Approximate values from a learned model

compound & symmetry & case & functional & remark & result \\
\hline
ordered Y$_3$SiSe$_{0.5}$S$_{1.5}$ & C2/m & - & ML-r2SCAN & - & bulk modulus K 81 GPa \\
K3Sb & Fm-3m & - & ML-r2SCAN+rVV10 & without LO-TO splitting & highest phonon wavenumber at q = 0 (without LO–TO splitting) 116 cm-1 \\
tysonite LaF$_3$ & P$\bar{3}$c1 & for T = 300 K & ML-r2SCAN & - & lattice thermal conductivity κ$_{pure}$ of isotopically pure material 2.05 W/(m·K) \\
tungsten technetium hydride W$_2$Tc$_2$H$_3$ & Pbam & (100) face & ML-r2SCAN & - & work function Φ 4.80 eV \\
Zn$_{0.8125}$Mg$_{0.1875}$O/Mg$_{0.125}$Cd$_{0.25}$Zn$_{0.625}$O heterojunction on a (10$\bar{1}$0) GaN substrate & - & - & ML-HSE06 + SOC & this method failed a lab check & barrier height for holes going from the first layer to the second layer -0.11 eV \\
glassy As$_{21}$S$_{16}$Si$_{63}$ & - & - & ML-HSE06 & a learned potential made the glass & predicted band gap E$_g$ excluding band-tail states 2.09 eV \\
Rb$_3$SCl & Pnma & - & ML-r2SCAN+rVV10 & - & valence-band hole effective mass 7.8 m₀ \\
samarium magnesium germanide SmMgGe & P4/nmm & - & ML-r2SCAN & - & Drude plasma energy ħΩ_p 2.76 eV \\
(11$\bar{1}$)-oriented MnS$_2$O$_5$ surface & C2/c & from the bulk band edges & ML-r2SCAN+U & - & E$_{vac}$ − E$_{VBM}$ 6.22 eV \\
strontium gold tin oxide Sr$_4$AuSn$_{11}$O$_{16}$ & P1 & - & ML-r2SCAN & - & bulk modulus K 33.4 GPa \\
Al$_3$Si$_4$GeBr$_2$Cl$_9$ & P1 & - & ML-r2SCAN and r2SCAN+rVV10 & - & total (electronic + ionic) dielectric constant 5.14 \\
1L SnO on a Cr(100) electrode & - & - & ML-r2SCAN+rVV10 with HSE06 band edges & this method failed a lab check & φ$_{Bn}$ 1.98 eV \\